Machine-learning estimates, not calculations

Crystal  Theory  Work of separation [J m⁻²]
B2 TbMg (111) on a δ-NbN (100) substrate  surrogate r2SCAN+rVV10  2.1
tetragonal BiOCl (001) on a cubic Li2AgSb (110) substrate  surrogate r2SCAN+rVV10  0.5
bcc Na (110) on an orthorhombic Cu3Ge (001) substrate  surrogate r2SCAN+rVV10  1.3
Fd-3m YIr2(110) on Pm-3m LaZn(110)  surrogate r2SCAN+rVV10  3.6